Machine-learning estimates, not calculations

ZB InP, As_{In}–Mg_{In}; ML-HSE06 (remark: shallow levels aren't counted); charge-state transition level (-1/0) referenced to the VBM: 1.15 eV
wurtzite AlN, Nb_{Al}–Va_{N}; ML-predicted HSE06 (remark: shallow levels aren't counted); charge-state transition level (-1/0) referenced to the VBM: 4.21 eV
β-Si3N4 [P63/m], In on Si's site next to interstitial H; estimated HSE06 (remark: shallow levels aren't counted); charge-state transition level (-2/0) referenced to the VBM: 4 eV
alpha-Al2O3 [R-3c], Hf on Al's site next to interstitial K; surrogate HSE06 (remark: shallow levels aren't counted); charge-state transition level (0/+1) referenced to the VBM: 6.36 eV
hafnon (HfSiO₄), Ta_{Hf}–Zn_{Si}; ML-predicted HSE06 (remark: shallow levels aren't counted); charge-state transition level (-5/-3) referenced to the VBM: 7.16 eV
B3 AlAs, N_{As}–Va_{As}; estimated HSE06 (remark: shallow levels aren't counted); charge-state transition level (-1/+1) referenced to the VBM: 1.27 eV
tungstenite (WS₂) [P6₃/mmc, hexagonal], Li_{W}–Zn_{W}; surrogate HSE06 (remark: shallow levels aren't counted); charge-state transition level (-3/-2) referenced to the VBM: 1.23 eV
4H-SiC, Cl_{C}–Pt_{C}; surrogate HSE06 (remark: shallow levels aren't counted); charge-state transition level (-1/0) referenced to the VBM: 2.71 eV
quartz (SiO₂) [P3₂21, trigonal], F_{O}–Te_{O}; ML-HSE06 (remark: shallow levels aren't counted); charge-state transition level (+1/+2) referenced to the VBM: 0.81 eV
anatase TiO₂, Cuᵢ–Hᵢ; surrogate HSE06 (remark: shallow levels aren't counted); charge-state transition level (+2/+3) referenced to the VBM: 1.91 eV
bixbyite In2O3 [Ia-3], Be on In's site next to Y on In's site; surrogate HSE06 (remark: shallow levels aren't counted); charge-state transition level (-1/0) referenced to the VBM: 1.24 eV
HfZrO4 [Pc], Be on Zr's site next to interstitial Cu, an ordered alloy; ML-HSE06 (remark: shallow levels aren't counted); charge-state transition level (0/+1) referenced to the VBM: 1.2 eV